These calculated values have been blurred a little, so none is exact

approximate HSE06 predicts that Sc on Hf's site next to Zr on Hf's site in monoclinic HfO2 (space group P21/c) has a transition level above valence band (+1/0) of 0.02 eV.

approximate HSE06 predicts that N on C's site next to Sn on C's site in C (space group Fd-3m) has a binding energy, neutral complex from neutral partners of 1.36 eV.

approximate HSE06 predicts that a single B atom replacing C directly beside a single Sc atom replacing Si in 4H-SiC (remark: B_C–Sc_Si can rearrange into a lower defect) has a neutral complex dissociation energy of 1.37 eV.

approximate HSE06 gives the N_Si substitutional defect next to C substituting for Si in c-Si a transition level above valence band (0/-1) of 0.81 eV.

approximate HSE06 predicts that C on Al's site next to Zr on Al's site in alpha-Al2O3 (space group R-3c) (remark: C_Al–Zr_Al(0) has rearranged away from the named sites) has a binding energy of the neutral pair of 2.99 eV.

approximate r2SCAN predicts that mobile interstitial Be in charge state +2 in HfZrO4 (space group Pc) (ordered ferroelectric) has a migration barrier (along [1 0 0]) of 1.27 eV.

approximate HSE06 gives a single In vacancy paired with the V_As defect at nearest-neighbour distance in In0.5Ga0.5As, with In and Ga in alternate (001) planes (the real alloy is mostly random) (remark: v_In can rearrange into a lower defect) a complex binding energy with E_F at the conduction band's bottom of 1.54 eV.

approximate HSE06 predicts that F at a S site paired with interstitial H in molybdenite (MoS2) (space group P63/mmc) has a ε(0/-1) − E_V of 1.63 eV.

approximate HSE06 predicts that B at a Si site paired with Si in place of one Hf atom in hafnon, HfSiO4 has a binding energy for B_Si(0) + Si_Hf(0) → B_Si–Si_Hf(0) of 1.54 eV.

approximate HSE06 predicts that K interstitial [+1] in ZnO (space group P63mc) (wurtzite) has a migration barrier (within the (0 0 1) plane) of 0.76 eV.

approximate HSE06 predicts that the As_N-Mg_Ga complex in wurtzite GaN (remark: As_N–Mg_Ga can rearrange into a lower defect) has a reaction energy gain for As_N(+1) + Mg_Ga(-1) → As_N–Mg_Ga(0) of 0.86 eV.

approximate HSE06 gives a vacancy of O next to a vacancy of Ti in tetragonal SrTiO3 (remark: sensitive to the host's soft mode; the perfect host can distort, which the reference lacks; the host may rearrange around v_O–v_Ti(+2); a lower state of v_O–v_Ti(+2) may be missing; the host may rearrange around v_Ti(0); v_Ti can rearrange into a lower defect) a pair binding energy at total charge +2 of 0.56 eV.